Hf2Ta (space group P-3m1) by ML-DFT (r2SCAN) → predicted energy gap 0.00 eV
InAl3N4(10-10) surface (space group P63mc) by ML-DFT (r2SCAN) → valence band maximum below the vacuum level 5.38 eV
Ca3C2P(01-12) surface (space group P-3m1) by ML-RPBE → ΔE_H (RPBE) -0.46 eV
Ba2P2O7 (space group C2/m) by ML-r2SCAN+rVV10 → bulk modulus 65 GPa
Mn3Fe7Cu2Ni5Rh(110) surface (space group P1) by ML-DFT (r2SCAN) → work function 4.14 eV
bilayer ScCl3 (group 12) by ML-r2SCAN+rVV10 (remark: this method failed a lab check) → energy per unit area required to separate the layers 0.162 J m⁻²
ZnSe/Ga0.875In0.125As interface, strained to GaAs (001) by ML-HSE06 with spin–orbit coupling (remark: this method failed a lab check) → band offset VBM(ZnSe) − VBM(In0.125Ga0.875As) -0.95 eV
Ru3Al (space group P21/m) by ML-DFT (r2SCAN) → predicted energy gap 0.00 eV
SmHg3 (space group P63/mmc) by ML-DFT (r2SCAN) → Drude plasma frequency calculated with r2SCAN 4.93 eV
La2Y2O5(O2) (space group C2/m) by ML-DFT (r2SCAN) → shear modulus G 35.0 GPa
Sn0.03125Ge0.96875/Ge0.59375Si0.40625 interface, strained to GaAs (001) by ML-HSE06 with spin–orbit coupling (remark: this method failed a lab check) → band offset CBM(Si0.40625Ge0.59375) − CBM(Ge0.96875Sn0.03125) -0.14 eV
two-layer CoSi3 by ML-r2SCAN+rVV10 (remark: this method failed a lab check) → energy per unit area required to separate the layers 0.463 J m⁻²
Cu3Os(210) surface (space group Pmmn) by ML-DFT (r2SCAN) → work function 4.91 eV
La3CuTe2 (space group C2/m) by ML-r2SCAN+rVV10 → bare plasma frequency ω_pl 1.85 eV
Bi (space group C2/m), dilute limit of Cu doping by ML-r2SCAN+rVV10 → solution energy relative to the elemental solute 1.14 eV
YAu2Si (space group Cmcm), (100) surface by ML-DFT (r2SCAN) → work function 4.24 eV
amorphous Y2O3–ZrO2–SiO2 (40.8 mol% Y2O3, 35.2 mol% ZrO2, 23.9 mol% SiO2) by ML-r2SCAN+rVV10 (remark: a learned potential made the glass) → ΔE_f -3.68 eV atom⁻¹
Zr5TiN2 (space group Cmcm) by ML-DFT (r2SCAN) → shear modulus G 79 GPa
Pb3Sb4O9 (space group R3), O vacancy by ML-DD-RSH-CAM (remark: further charges may be stable) → (0/-1) thermodynamic transition level above the valence band edge 3.26 eV
Bi (0001)/scheelite-type LiYF4 (101) by ML-r2SCAN+rVV10 with HSE06 band edges → E_c − E_F at the interface 4.20 eV
Ta3Ge (space group Pm-3n) by ML-DFT (r2SCAN) → shear modulus G 58 GPa
Ni3Sn4(001) surface (space group C2/m) by ML-BEEF-vdW, on RPBE's structures → OH adsorption energy (BEEF-vdW) -0.04 eV
PbTi0.25Hf0.75O3/Sr0.5Ba0.5TiO3 interface, strained to LaGaO3 (001) by an ML model of a dielectric-dependent hybrid with spin–orbit coupling (remark: this method failed a lab check) → band offset CBM(Ba0.5Sr0.5TiO3) − CBM(PbHf0.75Ti0.25O3) -0.53 eV
amorphous Si65Bi35 oxynitride with 59% N by ML-r2SCAN+rVV10 (remark: a learned potential made the glass) → ΔE_f -1.45 eV atom⁻¹